| Formula | Symmetry | Method | Transverse speed of sound [km s⁻¹] |
|---|---|---|---|
| strontium bismuth indium selenide (Sr2BiInSe5) | No. 36 | ML-r2SCAN+rVV10 | 2.0 |
| Ta2Zr3Mg3LiO2 | No. 3 | ML-r²SCAN | 3.0 |
| Ni9SiGe2 | No. 123 | ML-r²SCAN | 3.4 |
| intermetallic BaSr2Zn3Sn | No. 38 | ML-r²SCAN | 1.9 |
| Au3In9Sc8TmBa3 | No. 10 | ML-r²SCAN | 2.0 |
| Mn2PtSi2 | Pmma | ML-r²SCAN | 2.8 |
| Y2GeSi | No. 11 | ML-r²SCAN | 3.5 |
| HoPd2As | Pnma | ML-r²SCAN | 2.1 |
| RbCeMnSe3 | Cmcm | ML-r2SCAN+rVV10 | 1.7 |
| intermetallic Zr5AuPd3 | No. 193 | ML-r²SCAN | 1.9 |
| intermetallic CaRh2Bi2 | No. 129 | ML-r²SCAN | 1.3 |
| intermetallic SrLaPt2Mn2 | No. 164 | ML-r²SCAN | 1.7 |